Values estimated by a neural network (not calculations)

Crystal	Space group	Method	Second-order elastic constant C12 [GPa]
trigonal Zr₄CNS₂	No. 164	ML-r²SCAN	97
monoclinic Ba₃NdZn₂Ni₅Sn	No. 12	ML-r²SCAN	34
triclinic CsY₃Ga₂C₃BrF₂₁	No. 2	ML-r²SCAN	13
Ca3Al2ZrO8	P-3m1	ML-r²SCAN	81
rhombohedral Rb₃Mg₄Ni₂F₁₅	No. 166	ML-r²SCAN	38
trigonal Sr₂SeS	No. 156	ML-r2SCAN+rVV10	29
La4Y2Sc4MnC4	R-3	ML-r²SCAN	36
Pt2Cu3Sn4Sb2	P-3m1	ML-r²SCAN	79
rhombohedral Y₃Zr₄Sc₆V₃In₁₄	No. 160	ML-r²SCAN	52
cubic MgTiZn₁₆PtRh	No. 216	ML-r²SCAN	85
orthorhombic YScSi₂	No. 63	ML-r²SCAN	50
Y8Ge3PSe4	P21	ML-r²SCAN	35